Calculated results with some random noise added

compound  symmetry  case  functional  kinetic barrier to long-range diffusion (within the (0 0 1) plane) [eV]
GaN  P63mc  sulfur migration by the interstitial mechanism, wurtzite, charge 0  approximate r2SCAN  1.12